Rough figures, taken from calculations and perturbed at random

crystal	space group	case	theory	remark	result
4H-SiC	P63mc	P on Si's site next to Ti on Si's site	approximate HSE06 hybrid DFT	-	Eb ((P(Si)–Ti(Si))^+1 formed from P(Si)^+1 + Ti(Si)^0, isolated defects minus complex) -0.11 eV
ordered Hf0.5Zr0.5O2	Pc, No. 7	defect pair of a magnesium-for-hafnium substitution and an aluminum-for-zirconium substitution, ordered alloy phase	approximate HSE06 hybrid DFT	the host may rearrange around Al_Zr–Mg_Hf(0); Al_Zr–Mg_Hf can rearrange into a lower defect; the host may rearrange around Al_Zr(+1); the host may rearrange around Mg_Hf(+1); a lower state of Mg_Hf(+1) may be missing	Eb (Fermi level at the host's own trapped hole's level, isolated defects minus complex) 0.93 eV
AlAs	F-43m	Ru migration by the interstitial mechanism, zinc-blende, charge +2	approximate r2SCAN meta-GGA	At the highest saddle the closed shell isn't the lowest electronic state; If the spin changes on the way, to 2 unpaired electrons, the barrier in r2SCAN in the smaller cell could be as low as 2.23 eV; If the spin changes on the way, to 4 unpaired electrons, the barrier in r2SCAN could be as low as 2.14 eV; If the spin changes on the way, to 4 unpaired electrons, the barrier in HSE06 could be as low as 2.14 eV	3D migration barrier 2.53 eV
α-Al2O3	-	defect pair of a calcium-for-aluminum substitution and a carbon-for-aluminum substitution	approximate HSE06 hybrid DFT	C_Al–Ca_Al(-4) has rearranged away from the named sites; the host may rearrange around C_Al–Ca_Al(-4); C_Al–Ca_Al(-4) may not be converged	(-3/-4) transition level above the valence band 6.67 eV
cubic Sc2O3	Ia-3	N on O's site next to interstitial H	approximate HSE06 hybrid DFT	-	Eb ((N(O)–H(i))^-2 formed from N(O)^-1 + H(i)^-1, isolated defects minus complex) 0.18 eV
wurtzite OZn	-	defect pair of a magnesium-for-zinc substitution and a chlorine-for-oxygen substitution	approximate HSE06 hybrid DFT	-	Eb (Fermi energy at mid-gap, isolated defects minus complex) -0.29 eV
bixbyite In2O3	Ia-3	Hf on In's site next to Hf on In's site	approximate HSE06 hybrid DFT	-	Eb ((Hf(In)–Hf(In))^+2 formed from Hf(In)^+1 + Hf(In)^+1, isolated defects minus complex) -0.35 eV
α-quartz O2Si	-	Sn(i) migration, neutral charge state	approximate r2SCAN meta-GGA	r2SCAN's barrier changed by +0.57 eV from the smaller supercell to the larger, so it may not be converged in the cell's size; The lowest form's or the saddle's largest moves, in the smaller cell and then in HSE06, add up to over 0.8 Å, so HSE06's value is less sure	migration barrier Em in the [0 0 1] direction 0.7 eV
ferroelectric orthorhombic HfO2	-	defect pair of interstitial oxygen and interstitial oxygen	approximate HSE06 hybrid DFT	O_i–O_i(-4) may not be converged	Eb (Fermi energy at the conduction band edge, isolated defects minus complex) 0.25 eV
wurtzite GaN	P63mc	As on N's site next to a vacancy of N	approximate HSE06 hybrid DFT	-	Eb ((As(N)–v(N))^0 formed from As(N)^0 + v(N)^0, isolated defects minus complex) 0.7 eV
baddeleyite (O2Zr)	-	defect pair of a lanthanum-for-zirconium substitution and a chlorine-for-oxygen substitution	approximate HSE06 hybrid DFT	-	Eb ((Cl(O)–La(Zr))^0 formed from Cl(O)^+1 + La(Zr)^-1, isolated defects minus complex) 0.32 eV
tetragonal O3SrTi	I4/mcm, No. 140	defect pair of a niobium-for-titanium substitution and a magnesium-for-titanium substitution	approximate HSE06 hybrid DFT	sensitive to the host's soft mode; the perfect host can distort, which the reference lacks; the host may rearrange around Mg_Ti(0)	Eb (neutral defects, isolated defects minus complex) 2.35 eV
wurtzite AlN	-	defect pair of a scandium-for-aluminum substitution and a germanium-for-aluminum substitution	approximate HSE06 hybrid DFT	-	Eb (neutral defects, isolated defects minus complex) 0.46 eV
diamond-cubic Si	-	Mo(i) migration, neutral charge state	approximate r2SCAN meta-GGA	At the highest saddle the closed shell isn't the lowest electronic state; If the spin changes on the way, to 2 unpaired electrons, the barrier in r2SCAN could be as low as 2.26 eV; If the spin changes on the way, to 2 unpaired electrons, the barrier in HSE06 could be as low as 2.20 eV; If the spin changes on the way, to 4 unpaired electrons, the barrier in r2SCAN in the smaller cell could be as low as 2.32 eV	3D migration barrier 2.78 eV
BN	F-43m, No. 216	nitrogen–boron divacancy	approximate HSE06 hybrid DFT	v_N can rearrange into a lower defect	Eb ((v(B)–v(N))^+1 formed from v(B)^0 + v(N)^+1, isolated defects minus complex) 2.43 eV
beta-Ga2O3	C2/m	Sn on Ga's site next to a vacancy of O	approximate HSE06 hybrid DFT	Sn_Ga–v_O(+3) has rearranged away from the named sites	Eb ((Sn(Ga)–v(O))^+3 formed from Sn(Ga)^+1 + v(O)^+2, isolated defects minus complex) -0.77 eV